Estimated by a model fitted to DFT

* tetragonal ZrO2 (101) deposited on PbSe (100): surrogate r2SCAN+rVV10 work of separation 0.55 J/m²
* InP (110) deposited on MgRh2O4 (110): surrogate r2SCAN+rVV10 work of separation 2.52 J/m²
* CeO2 (110) deposited on RbCaF3 (110): surrogate r2SCAN+rVV10 work of separation 0.87 J/m²
* TaN (10-11) (P-6m2) deposited on TiSi2 (001) (Cmcm): surrogate r2SCAN+rVV10 work of separation 3.64 J/m²
* MoO3 (100)–CuZn (110) interface: surrogate r2SCAN+rVV10 (remark: this method failed a lab check: a work of adhesion's change between two substrates) work of separation 0.83 J/m²
* Ga (001) deposited on Ni2Si (101): surrogate r2SCAN+rVV10 work of separation 2.46 J/m²
* TiN (100) deposited on YPt3 (110): surrogate r2SCAN+rVV10 work of separation 2.76 J/m²
* TiAl3 (101) deposited on Mo3Ga (110): surrogate r2SCAN+rVV10 work of separation 4.72 J/m²
* LaSeF (0001) deposited on Li3P (0001): surrogate r2SCAN+rVV10 work of separation 1.16 J/m²
* monoclinic MoO2 (100) deposited on AlN (11-20): surrogate r2SCAN+rVV10 (remark: this method failed a lab check: work of separation) work of separation 3.24 J/m²
* Mo3Si (110) deposited on cubic ZrO2 (111): surrogate r2SCAN+rVV10 (remark: this method failed a lab check: work of separation) work of separation 1.67 J/m²
* Fm-3m LiBr(110) on P-43m Cu3NbSe4(110): surrogate r2SCAN+rVV10 work of separation 0.58 J/m²